# ML estimates (not calculations)

cubic CoSi2 (111)/rhombohedral Ba3W2O9 (11-23) by ML-r²SCAN+rVV10 (remark: this method failed a lab check) => work of separation 0.85 J/m²
Cu2O5Si2 (space group F-43m), (1 1 0) slab by ML-r²SCAN+U => ionization energy 5.69 eV
AgAl–a-Al2O3 interface by ML-r2SCAN (remark: a learned potential made the glass) => unrelaxed work of separation 1.29 J/m²
Mg5SSe4 (space group R3m), neutral sulfur vacancy, S-rich by ML-r2SCAN => formation energy 4.81 eV
Rh2Al3 (space group Cmcm), (041) surface by ML-r2SCAN => work function 4.41 eV
NbB2 on ZnO(0001) by ML-r²SCAN with HSE06 band edges (remark: this method failed a lab check) => electron barrier -0.25 eV
NiRu on amorphous HfSiO4 by ML-r2SCAN (remark: a learned potential made the glass) => unrelaxed work of separation 1.04 J/m²
Mg3Au8 (space group C2/m) by ML-r2SCAN => plasma frequency 6.83 eV
C9H14N2Hg2 (space group P21) by ML-r²SCAN+rVV10 => hole mass 2.61 m_e
InGaAs2 channel with an a-La2O3 dielectric by ML-r²SCAN with hybrid band edges, after melting in r²SCAN (remark: this method failed a lab check) => electron barrier 2.70 eV
B2NbO6Rb (space group Pmn21) by ML-r2SCAN => static dielectric constant 10.4
monolayer WSi2N4 on ZrSiTe by ML-r²SCAN+rVV10 with HSE06 band edges (remark: this method failed a lab check) => electron barrier 1.90 eV